Machine-learning estimates, not calculations

At the ML-estimated r2SCAN+rVV10 level, a FePt(100) (P4/mmm)/Bi₂O₂Te(103) (I4/mmm) stack (remark: this method failed a lab check: work of separation) shows a work of separation of 1.8 J/m².

According to ML-estimated r2SCAN+rVV10, a SrZrO₃(010) (Pnma)/BiInO₃(110) (Pna2₁) stack has a work of separation of 1.5 J/m².

According to ML-estimated r2SCAN+rVV10, an YGe(010) (Cmcm)/ZrGe(001) (Pnma) stack has a work of separation of 2.1 J/m².

At the ML-estimated r2SCAN+rVV10 level, a SiC(111)B (F4̄3m)/BaCO₃(100) (Pnma) stack shows a work of separation of 1 J/m².

At the ML-estimated r2SCAN+rVV10 level, a Rh₂P(100) (Fm3̄m)/Ba₂In₂O₅(100) (Ima2) stack (remark: this method failed a lab check: work of separation) shows a work of separation of 2.4 J/m².

At the ML-estimated r2SCAN+rVV10 level, a LiTl(100) (Pm3̄m)/WB₂(0001) (P6₃/mmc) stack shows a work of separation of 2.5 J/m².

At the ML-estimated r2SCAN+rVV10 level, ε-TaN-type TaN(101̄1) covered by Cd(0001) (remark: this method has passed no lab check, and failed one on pairs that react) shows a work of separation of 1.6 J/m².

According to ML-estimated r2SCAN+rVV10, a Ti(101̄0) (P6₃/mmc)/Ga₂O₃(100) (C2/m) stack (remark: this method failed a lab check: work of separation) has a work of separation of 2.3 J/m².